Surrogate-model predictions

- β-Si3N4, Y_Si-C_i pair: surrogate HSE06 pair binding energy at total charge -3 -0.43 eV
- polar orthorhombic HfO2, single K atom replacing Hf next to the Sn-on-Hf substitution: ML-estimated HSE06 (remark: shallow levels aren't counted) ε(+1/0) referenced to the valence band edge 0.99 eV